# ML estimates for possibly hypothetical materials

According to ML-HSE06, La(SeO3)F [P21/c] has an optical permittivity ε_opt of 3.29.
At the ML-r²SCAN+rVV10 with HSE06 band edges level, cubic GaN (111)A with a hexagonal NbN (101̄0) overlayer (remark: this method failed a lab check) shows an electron barrier height of 0.93 eV.
According to ML-HSE06, a Si_Al center in triclinic Al17 N3 O21 [P1] (remark: further charges may be stable) has a charge-state transition level (0/−) referenced to the VBM of 5.70 eV.
At the ML-r²SCAN+rVV10 level, amorphous B₅₂Si₂₅N₂₃ (2.272 g/cc) (remark: a learned potential made the glass) shows a formation energy per atom of -0.18 eV per atom.
At the ML-r²SCAN level, hexagonal Bi2 In1 Pt4 Te1 [P6̄m2] shows a shear modulus G of 31.1 GPa.
At the ML-r²SCAN+rVV10 level, Sn (100)/GaPO₄ (011̄2) (remark: this method failed a lab check) shows a work of separation of 0.50 J/m^2.
At the ML-GGA-PBEsol level, the (0001) face of hexagonal Hf2 N6 Ta6 Zr1 [P6₃/mmc] shows a work function Φ of 4.05 eV.
At the ML-r²SCAN+D3 level, amorphous Si₁₂As₈Sb₁₃Te₆₇ (at.%) (remark: a learned potential made the glass) shows a formation energy per atom of 0.04 eV per atom.
At the ML-r²SCAN+rVV10 level, the (102̄) face of monoclinic S6 Sb1 Si3 [P2₁/m] (from the bulk band edges) shows an ionization potential (IP) of 5.33 eV.
At the ML-r²SCAN+rVV10 with HSE06 band edges level, a Zr_Sr center in orthorhombic In2 Se4 Sr1 [Fddd] (at the chemical potential limit most favorable to the defect) (remark: further charges may be stable) shows a defect formation energy E^f for a mid-gap Fermi level of 1.23 eV.
At the ML-r²SCAN level, the (112) surface of CaIr2In5 [Immm] shows a surface formation energy of 0.89 J/m^2.
According to ML-r²SCAN on a learned potential's paths, Ge migration by the interstitial mechanism in CaMg3GeN4 [Cm] (charge: 2, path: the easiest) has a migration barrier of 0.88 eV.
According to ML-r²SCAN with HSE06's shift, amorphous Sb64Ge11Se25 (remark: a learned potential made the glass; this method failed a lab check) has an estimated Tauc gap of 0.27 eV.
According to ML-r²SCAN+rVV10, monoclinic Br6 K1 Tl5 [C2/m] has a shear modulus G of 6.6 GPa.
According to ML-r²SCAN+rVV10 with HSE06 band edges, F-43m BAs(110) on I-4 Cu2ZnGeTe4(001) has a VBM of BAs relative to Cu₂ZnGeTe₄ of -0.24 eV.
At the ML-r²SCAN level, orthorhombic Ag1 O2 Pd1 [Pmna] shows a m_e* of 1.39 mₑ.
According to ML-r²SCAN+rVV10, amorphous HfO₂-TiO₂ (molar ratio 59:41) (remark: a learned potential made the glass) has a tensile modulus of 139 GPa.
According to ML-r²SCAN, a neutral La vacancy in LaGaO3 [R-3c] (La-rich) has a ΔE_f of 13.54 eV.
At the ML-r²SCAN level, monoclinic Hf1 O7 Ta2 [Cm] shows an optical permittivity ε_opt of 4.57.
According to ML-r²SCAN with hybrid band edges, a-N₀.₈Mg₀.₂O₁.₄/GaN (remark: a learned potential made the glass; this method failed a lab check) has a ΔE_c (N₀.₈Mg₀.₂O₁.₄ minus GaN) of 2.62 eV.
At the ML-r²SCAN level, orthorhombic B1 H3 O3 [P2₁2₁2₁] (remark: without LO-TO splitting) shows a highest-frequency Γ mode without LO–TO splitting of 3673 cm⁻¹.
At the ML-r²SCAN+rVV10 level, Rb2V40Sb11Se4Br2 [Imm2] shows a B_0 of 66 GPa.
According to ML-r²SCAN with HSE06's shift, amorphous SiO₂–MgO–B₂O₃–Al₂O₃ (79.3 mol% SiO₂, 12 mol% MgO, 6 mol% B₂O₃, 2.7 mol% Al₂O₃) (remark: a learned potential made the glass; this method failed a lab check) has an estimated Tauc gap of 7.12 eV.
At the ML model of a dielectric-dependent hybrid with spin–orbit coupling level, the β-(AlₓGa₁₋ₓ)₂O₃ (x = 0.125)/β-Ga₂O₃ heterojunction, pseudomorphic on β-In₂O₃(001) (remark: this method failed a lab check) shows a CBM of β-Ga₂O₃ relative to β-Al₀.₂₅Ga₁.₇₅O₃ of -0.21 eV.
At the ML model of a learned potential level, amorphous Y38Al33Si29 oxide shows a volumetric mass density of 3.69 g/cm³.
At the ML-r²SCAN with hybrid band edges level, amorphous Hf0.9Sc0.1O1.95 on 4H-SiC (remark: a learned potential made the glass; this method failed a lab check) shows a ΔE_c (Hf₀.₉Sc₀.₁O₁.₉₅ minus 4H-SiC) of 0.86 eV.
According to ML-HSE06 on a learned potential's paths, Sc migration by the vacancy mechanism in ScNbO4 [P2/c] (charge: 3, path: the easiest) has a migration barrier of 2.27 eV.
According to ML-r²SCAN, the Au–Sb antisite pair in monoclinic Au3 Ca2 Sb1 Sr2 [P2₁/c] (charge: 0) has a formation energy of a pair of neighbouring anti-site defects of 0.79 eV.
According to ML-RPBE, the (001) face of orthorhombic Ca3 O8 Ti3 [Cmcm] has a Cl adsorption energy (RPBE) of -2.49 eV.
According to ML-r²SCAN+rVV10, tetragonal Sn (100) deposited on cubic BeSe (110) (remark: this method failed a lab check) has a work of separation of 0.30 J/m^2.
According to ML-r²SCAN+rVV10, body-centered cubic V (111) deposited on tetragonal SnO₂ (101) (remark: this method failed a lab check) has a work of separation of 5.00 J/m^2.
At the ML-r²SCAN with HSE06 band edges level, a vanadium-on-Zn substitution in orthorhombic Hg1 S3 Zn2 [Fdd2] (at the chemical potential limit most favorable to the defect) (remark: further charges may be stable) shows a defect formation energy E^f for a mid-gap Fermi level of 0.65 eV.